# ML estimates (not simulated directly)

Compound  Space group  System  Theory  Result
Cr2F7  P-4m2, No. 115  absolute temperature 300 K  ML-r²SCAN+U  lattice contribution to thermal conductivity in the isotopically pure limit 2.78 W/m-K
Tl2In2P3S11  Pm, No. 6  absolute temperature 300 K  ML-r²SCAN+rVV10  lattice contribution to thermal conductivity in the isotopically pure limit 0.44 W/m-K
In4SiC4  Pnma, No. 62  temperature: 300  ML-r2SCAN  average lattice thermal conductivity κL at 300 K without isotope scattering (Boltzmann transport equation, r2SCAN) 9.0 W/m-K
Li6Si3Ag4Ge2Se5S10  C2/m, No. 12  absolute temperature 300 K  ML-r²SCAN+rVV10  lattice contribution to thermal conductivity in the isotopically pure limit 0.71 W/m-K